At the ML-r2SCAN shifted to the HSE06 gap level, CaIn₂S₄ [#148] shows a Δn (long-wavelength limit) of 0.051. At the ML-r2SCAN shifted to the HSE06 gap level, YGa₂N₃ [#36] shows a Δn (long-wavelength limit) of 0.047.